ML estimates.

* P6/mmm HfB2(11-20) on P63mc CdS(10-10): ML-r2SCAN+rVV10 with HSE06 band edges (remark: this method failed a lab check) Ec − EF at the interface 0.24 eV